Estimates, from a fitted model

For each compound: ML-estimated shear modulus [gigapascals]; ML-estimated atomic volume Ω [Å³ per atom]; ML-estimated melting point [K]; ML-estimated Debye temperature [K]; ML-estimated Vickers hardness [GPa]
Nb4P3C2 | 128 13.57 2342 570 11.3
Dy2BaAl2O7 | 96 12.15 2055 520 11.0
K2W2CCl10 | 7.6 25.7 624 160 1.40
AsRh2 | 71 14.65 1699 330 5.6
S0.97Se0.03 | 6.1 25.8 355 180 0.53
Zr3Si3Pt2 | 99 16.62 2393 390 9.9
FeCdNi | 40.3 14.26 1133 270 2.68
SeSn3 | 18.1 27.1 679 180 0.90